Estimates, from a fitted model

For each compound: ML-estimated static relative permittivity; ML-estimated thermal conductivity [W m⁻¹ K⁻¹]; ML-estimated Young's modulus [GPa]
YbSbTeSe2: 45.4 0.68 51
CaGe2(BS4)2: 9.6 1.61 55
K7Co2Au3Cl20: 6.5 0.67 20
AgCAs: 8.1 4.85 57
Ba0.2Pb0.8HfO3: 84 1.80 180
La2TiS4(CS3): 17.4 0.80 52
LiRb4SeNO4: 7.1 0.67 28
SrTeSiO5: 10.6 2.05 90